# Values estimated by a neural network for materials that may not exist

At the ML-r²SCAN level, a-Si0.84Sr0.16OxNy (N/(N+O) = 0.26) (remark: a learned potential made the glass) shows an estimated E_gap (incl. tail states) of 3.5 eV.
According to ML-r²SCAN, the V3Si/3C-SiC(110) metal-semiconductor junction has an energy per unit interface area of 2.1 J m-2.